Rough figures, taken from calculations and perturbed at random.

Using approximate r2SCAN+rVV10 with HSE06 band edges, we find that the hole barrier from MgS into GeTe for the cubic MgS(100)/cubic GeTe(100) heterojunction is about -2.34 eV.
In the case of interstitial Br at the Si0.75Ge0.25/Si(001) interface (1.69×10¹⁴ cm⁻²) (remark: the alloy is an ordered stand-in), the transfer energy from bulk Si to bulk Si0.75Ge0.25 from approximate r2SCAN meta-GGA is about 0.00 eV.
Entry for interstitial F at the Al0.25Ga0.75As/GaAs(001) interface (1.56×10¹⁴ cm⁻²): approximate r2SCAN meta-GGA interfacial segregation energy relative to bulk Al0.25Ga0.75As = about -0.1 eV.
Note that the approximate r2SCAN+rVV10 work of separation W_sep for the hexagonal InN(0001)A/orthorhombic ThS2(001) interface is 1.54 J m-2.
For reference, the approximate r2SCAN (VASP, relaxed) impurity segregation energy from the bulk for the Se-for-Ge substitution in layer 2 of a-Ti0.50Ge0.50/Ge interface sample 1 (site 3, NN: 1 Ti + 4 Ge) is -1.58 eV.
Result for Si on Hf's site next to interstitial O in monoclinic HfO2 (P21/c) (remark: some electrons of Si_Hf–O_i(-4) may be the host's own; Si_Hf–O_i(-4) may not be converged), approximate PBE0 level, charge-state transition level (−4/−2) referenced to the VBM: about 5.4 eV.
System: substitutional C on Si site 7 (7 Ti and 2 Si neighbors) in the film of the amorphous Ti0.62Si0.38/Si contact (sample 1); functional: approximate HSE06 (VASP, unrelaxed); shift in the Schottky barrier for electrons: about 0.02 eV.
Note on diffusion of the Nb_W-V_W complex in W (Im-3m, bcc): max. E_TS over solute jumps with approximate r2SCAN meta-GGA is about 1.1 eV.
According to approximate HSE06 hybrid DFT, the association energy (neutral defects, energy released on pairing) for a S–S defect pair (S_C–S_C) in diamond (C) equals 1.41 eV.
We report the approximate HSE06 hybrid DFT charge-state transition level (−2/−1) under the CBM for a Ba–Sn defect pair (Ba_Hf–Sn_Hf) in m-HfO2 as about 4.2 eV.
Approximate r2SCAN (Ansatz, on a learned potential's structure, coarse mesh) puts the per-defect segregation energy for the Ru (11-23) grain boundary (structure 2) with vacancies at both the loose and tight sites at about -1.2 eV.
For reference, the approximate HSE06 hybrid DFT association energy (neutral defects, energy released on pairing) for As on Si's site next to N on Si's site in diamond cubic Si (Fd-3m) is about 1.59 eV.
Going by approximate r2SCAN meta-GGA, the most negative segregation energy for Tl in Ag at 900 K should be about -0.20 eV.
For the Si0.75Ge0.25/Si(110) heterointerface (remark: the alloy is an ordered stand-in), approximate r2SCAN meta-GGA gives the hole barrier from Si0.75Ge0.25 into Si as 0.32 eV.
